Machine-learning estimates, not calculations

rock-salt magnesium oxide (space group Fm-3m), interstitial B diffusion, singly positive / ML-estimated DFT-r2SCAN / migration barrier 2.22 eV